All values below are estimates from a machine-learned model of what the named method would give, not calculations or measurements. Some random noise has been added.

If ML-HSE06 hybrid DFT is used for antimony on a lattice site next to interstitial gold in α-germanium, the resulting Eb for neutral defects (energy released on pairing) is 0.7 eV.
Property: full dissociation energy (cost of separating the cluster into a vacancy and individual dopants, all neutral); system: a complex of one vacancy and one In and three Ga on adjoining lattice sites in diamond-cubic Ge (Fd-3m); ML-HSE06 hybrid DFT value: 3.1 eV.
As for a single H interstitial held at a dopant-vacancy complex of composition AlV in diamond-cubic Ge (Fd-3m) (remark: all defects neutral), the interstitial-to-cluster binding energy with ML-HSE06 hybrid DFT comes out at 1.8 eV.
Note that the ML-r2SCAN meta-GGA segregation energy (energy change on moving the dopant from inside the semiconductor to its most stable interface site) for the Cr_i defect at the boundary between Ge(001) and a film of Lu₀.₈Nb₀.₂O₁.₇ (remark: an idealized interface; a learned potential made the glass) is about -1.9 eV.
Result for the Mo(110)/polar orthorhombic hafnia-type ZrO₂(210) stack with N at 3.4 atoms per nm² between the layers (remark: not checked against measurements), ML-r2SCAN meta-GGA level, relaxed work of separation (cost per unit area of detaching the film, with the impurity on the more favourable face): 1.2 J/m^2.
Note on one Ag atom in an interstitial position where HfOs meets Si(110) (remark: an idealized interface): bulk-to-interface segregation energy with ML-r2SCAN meta-GGA is -1.68 eV.
Note on Fe on Si's site next to interstitial Zr in zinc-blende SiGe (F-43m, an ordered alloy): E_bind for neutral defects (energy cost of separating the pair) with ML-HSE06 hybrid DFT is about 2.54 eV.
In this work, the relaxed film-substrate work of separation for Sn(100)/HfSi₂(111) with a sheet density of 5.3e14 B atoms per cm² between film and substrate (remark: not checked against measurements) at the ML-r2SCAN meta-GGA level is about 0.6 J/m^2.
The ML-HSE06 hybrid DFT number for the complex binding energy for neutral pair from neutral constituents (> 0 is attractive) of interstitial Al next to interstitial Zn in zinc-blende SiGe (F-43m, an ordered alloy) is 1.0 eV.
With exchange and correlation described by ML-r2SCAN meta-GGA, the interfacial dopant segregation energy for a single Al atom replacing Si at an interface site in the Be₅Au (relaxed from COD 1510596)/Si(001) stack (remark: an idealized interface) is -0.9 eV.
At the ML-HSE06 hybrid DFT level, the pair binding energy (neutral charge states, negative if unbound) for the 1NN complex of La substituting for Te with an adsorbed F atom in single-layer MoTe₂ is 3.15 eV.
The ML-r2SCAN meta-GGA number for the segregation energy (energy change on moving the dopant from inside the semiconductor to its most stable interface site) of an extra Al atom between lattice sites located at the Si(001)/In₀.₈Nb₀.₂O₁.₇ boundary (remark: an idealized interface; a learned potential made the glass) is about -3.52 eV.
ML-HSE06 hybrid DFT | a fluorine–niobium defect pair (F_O–Nb_i) in monoclinic O2Zr | pair binding energy (neutral defects, positive means attraction) | -0.62 eV
What does ML-HSE06 hybrid DFT give for the binding energy for neutral pair from neutral constituents (positive = bound) of the cadmium-lithium pair (Cd_Si–Li_Si) in diamond cubic silicon (Fd-3m, #227)? 1.8 eV.
Next is a complex of an added Zn atom on top of the layer and one W atom adsorbed on the sheet at nearest-neighbour separation in single-layer MoS₂, where ML-HSE06 hybrid DFT puts the pairing energy (isolated neutral defects minus neutral pair, positive if bound) at 1.85 eV.
ML-HSE06 hybrid DFT predicts the binding energy (neutral defects, isolated defects minus complex) for Mo on Si's site next to interstitial Pd in diamond cubic Si (Fd-3m) to be 2.7 eV.
With ML-HSE06 hybrid DFT, the pair dissociation energy (energy needed to split the neutral pair into isolated neutral defects) for an extra Ag atom on the monolayer and Cr at a site normally held by W side by side in single-layer WS₂ is about 1.6 eV.
